Surrogate-model predictions

At the estimated r2SCAN+rVV10 level, cubic NdB₆(111) on top of rhombohedral Ba₃As₂O₈(0001) (remark: this method failed a lab check: work of separation) shows an interfacial work of separation of 0.68 J/m2.